Calculated results with some random noise added

At the approximate HSE level, interstitial vanadium diffusion in 3C-silicon carbide (q = 0, unpaired electrons: 5) (remark: In r2SCAN, at the highest saddle, a mostly filled level lies 0.13 eV above the host's conduction edge, so with that method's gap the defect may not hold this charge there; If the spin changes on the way, to 3 unpaired electrons, the barrier in r2SCAN could be as low as 2.88 eV; If the spin changes on the way, to 3 unpaired electrons, the barrier in HSE06 could be as low as 2.90 eV; If the spin changes on the way, to 1 unpaired electrons, the barrier in r2SCAN in the smaller cell could be as low as 3.09 eV) shows a three-dimensional migration energy of 3.55 eV. At the approximate r²SCAN level, Niᵢ diffusion in α-quartz germanium dioxide (q = +1, unpaired electrons: 1) shows a migration barrier along [0 0 1] of 0.17 eV. At the approximate HSE level, migration of the Cl_O–V_O pair in hexagonal lanthanum oxide (q = +3) (remark: The guest and the vacancy have formal charges of one sign, so they may repel, and be kept together only by the definition; In r2SCAN a form with the empty site further from the guest, or the host further rearranged, lies up to 0.2 eV below the lowest compact form) shows an energy barrier for migration within the (0 0 1) plane of 0.88 eV. At the approximate r²SCAN level, migration of the N_O–V_O pair in monoclinic hafnium oxide (q = +1) shows a migration barrier along [1 1̄ 0] of 1.94 eV.